Machine-learning estimates, not calculations

## beta-Ga2O3 [C2/m], nearest-neighbour configuration of Sb at a site normally held by Ga and Mo occupying one Ga site
surrogate HSE06 results
remark: shallow levels aren't counted
+1/0 thermodynamic level (from VBM): 3.41 eV

## ZnTe [F-43m], complex of substitutional carbon on the zinc sublattice and the zinc vacancy
surrogate HSE06 results
remark: shallow levels aren't counted
transition level below conduction band (+1/0): 2.23 eV

## crystalline InGaZnO4, with Ga and Zn ordered in rows, As_Zn substitutional defect in the first coordination shell of the Lu_In substitutional defect
ML-estimated HSE06 results
remark: shallow levels aren't counted
transition level above valence band (+2/+1): 1.77 eV

## theta-Al2O3, Li on Al's site next to interstitial Fe
estimated HSE06 results
pair binding energy at total charge -2: 0.46 eV